Estimates from a network trained on simulations (not first-principles results)

* Te₀.₈₁Ge₀.₁₂Se₀.₀₇ glass: an ML model of a learned potential density 5.45 g/cm3